## amorphous Al0.7Lu0.3O1.29N0.14/4H-SiC interface
ML-r2SCAN with hybrid band edges results
remark: a learned potential made the glass; this method failed a lab check
electron barrier: 0.7 eV